{"formula": "BaCrIn2Si6P3", "sg": "P4/m", "case": "(100) surface", "xc": "ML-r²SCAN", "surface energy [J/m²]": 0.76}
{"formula": "amorphous 33.7ZrO2-32.6SiO2-28.4BaO-5.3La2O3 (mol%)", "xc": "ML-r2SCAN+rVV10", "remark": "a learned potential made the glass", "formation energy [eV/atom]": -3.40}
{"formula": "R-3m KHoS2(10-14) on F-43m AlAs(100)", "xc": "ML-r2SCAN+rVV10 with HSE06 band edges", "remark": "4f levels left out", "valence offset (film less substrate) [eV]": -1.58}
{"formula": "MgS (magnesium sulphide)", "sg": "P63/mmc, #194", "case": "F_S", "xc": "an ML model of the study of a defect (r2SCAN, against HSE06's band edges)", "remark": "further charges may be stable", "defect's formation energy in mid-gap, under the growth that favours it [eV]": 0.36}